Estimates only: a machine-learned model predicted what each named method would give, and no value below is a calculation or measurement. Some random noise has been added.

We consider Ag(001)/MoB2(10-14) (rhombohedral MoB2 structure) with 11.4 atoms/nm² of B between film and substrate (remark: this method has passed no lab check, and failed one on pairs that react), for which the surrogate r2SCAN+rVV10 relaxed film-substrate work of separation is about 2.3 J/m².
The neutral-state binding energy obtained with surrogate HSE06 for Ga on a host lattice site as a nearest neighbour of substitutional Hf in Ge is about -0.3 eV.
The neutral-pair binding energy (positive when the pair is more stable than its separate neutral parts) for SiGe, ordered as zinc blende (the real alloy is random) with H on the Si sublattice sitting right next to an extra Li atom between lattice sites, according to surrogate HSE06, is 1.6 eV.
The surrogate HSE06 value of the overall cluster binding energy (all species neutral, positive when more stable than the fully separated parts) for a single GaTe3V defect in silicon is 9.6 eV.
Checked the surrogate r2SCAN work of separation after relaxation for Rh(001) in contact with CaF2(111) (fluorite structure) across an interface containing an amount of Cl equivalent to 0.60 ML (remark: not checked against measurements) and got 0.2 J/m2.
Applied to substitutional B on the Si site at the buried interface of Y3Ge5-covered Si(111) (remark: an idealized interface), surrogate r2SCAN gives the dopant segregation energy (positive if the dopant prefers the semiconductor interior to every interface site) as -0.27 eV.
The surrogate r2SCAN result for the energy of segregation (dopant at the optimal interface site minus dopant in the semiconductor) of Sn on a host lattice site located at the Si(001)/Nb4N5 boundary (remark: an idealized interface) is -0.6 eV.
Checked the surrogate HSE06 interstitial-to-cluster binding energy for the Ni interstitial bound to a monovacancy with four S substituted in its first shell in Ge (remark: all defects neutral) and got about 1.26 eV.
